Machine-learning estimates for known or invented materials (not simulated directly).

With ML-r2SCAN+U, we obtain for Sr2GeNbO6 (Pm) (remark: without LO-TO splitting) a highest zone-center phonon of 794 cm⁻¹.
Calculations on MgGaAlSnN4 (P-421c) with ML-r²SCAN (remark: without LO-TO splitting) yield a highest zone-center phonon of 712 cm⁻¹.
Calculations on rhombohedral LuY(BO3)2 (R-3) with ML-r²SCAN (remark: without LO-TO splitting) yield a highest zone-center phonon of 1233 cm⁻¹.
Calculations on orthorhombic Ni2PdO4 (Imma) with ML-r²SCAN (remark: without LO-TO splitting) yield a highest zone-center phonon of 629 cm⁻¹.